ML-HSE06 hybrid DFT gives Li2TiPaO6 (P4mm) an estimated E_g of 0.5 eV. ML-DD-RSH-CAM with spin-orbit coupling predicts that NiCN₂ (No. 194) has an estimated E_g of 3.8 eV.